Estimates, from a fitted model

For each compound: ML-estimated band gap [electron-volts]; ML-estimated thermal conductivity [W/mK]; ML-estimated Debye temperature [kelvins]; ML-estimated formation enthalpy [eV/atom]; ML-estimated volume per atom [Å³]
Ge0.09Sn0.91S | 1.17 0.94 223 -0.49 24.4
Zn0.4Hg0.6Te (zinc mercury telluride) | 0.50 0.99 161 -0.32 31.2
LiBi3(FO2)2 | 3.34 1.05 245 -1.78 14.68
OsSi1.96Fe0.04 | 0.85 12.8 499 -0.39 13.80
CsNiPO4 | 4.24 2.44 321 -2.22 15.95
SrLi3.68Na0.32B2O6 | 6.34 2.05 524 -2.66 10.44
PdSiS3 | 2.04 8.3 226 -0.66 21.0
R3m LiSnPSe | 1.52 3.32 256 -0.59 24.1
Zn0.98Hg0.02Cu2GeTe4 | 0.76 2.80 226 -0.25 26.7
EuSnAgO4 (europium tin silver oxide) | 2.93 3.17 316 -2.13 14.03
KHfAgS3 (potassium hafnium silver sulfide) (Cmcm) | 2.00 0.89 219 -1.36 22.9
Na2Si2Zn3S7.92O0.08 | 3.73 1.47 296 -1.09 21.6
Se8Br2O11 | 3.18 2.24 204 -0.71 17.87
Ba2GdInTe4.94Se0.06 | 1.39 0.62 167 -1.47 35.5
TeB4NiO6 | 2.96 7.6 507 -2.07 11.61
Cd2Si0.99Pb0.01 | 0.52 4.48 262 0.03 22.0